Formula	Space group	Case	Functional	Valence band maximum below the vacuum level [eV]
rhombohedral GaF3 (gallium fluoride)	R-3c	(10-14) facet, from the bulk band edges	ML-DFT-HSE06	12.06
CuRh2O4	I41/amd	(112) surface, from the bulk band edges	ML-DFT-r2SCAN	5.21
K2Zn(SO4)2·6H2O Tutton salt(100)	-	from the bulk band edges	ML-DFT-HSE06	7.77
Ba3NiO4	R-3c	(10-10) surface, from the bulk band edges	ML-DFT-HSE06	3.56
monoclinic Al2Ge2O7(110)	C2/c	from the bulk band edges	ML-DFT-r2SCAN	8.07
hexagonal LuNb3O6(11-22)	P6_3/mcm	from the bulk band edges	ML-DFT-HSE06	4.19
tetragonal ZnCo(CN)4(102)	P4_2/mcm	from the bulk band edges	ML-DFT-r2SCAN	6.94
monoclinic RbCrF3(021)	C2/m	from the bulk band edges	ML-r2SCAN+U	3.69
MgC2O5	Pbcn	(110) surface, from the bulk band edges	ML-DFT-HSE06	9.11
tetragonal BaCo4O5(120)	I-4	from the bulk band edges	ML-DFT-HSE06	4.69
orthorhombic Cu2TiO4(111)	Fddd	from the bulk band edges	ML-DFT-HSE06	6.86
orthorhombic TiS3 (titanium trisulfide)	Cmcm	(010) facet, from the bulk band edges	ML-r2SCAN+rVV10	5.51
monoclinic Al2In5Fe3O15(110)	C2/m	from the bulk band edges	ML-DFT-HSE06	6.68
rhombohedral Gd3In5O12(0001)	R-3	from the bulk band edges	ML-DFT-HSE06	6.71
monoclinic Ce2MnO2Te2(011)	C2/m	from the bulk band edges	ML-DFT-HSE06	4.62
Ba3Al4O9	P-1	(10-2) surface, from the bulk band edges	ML-DFT-HSE06	6.01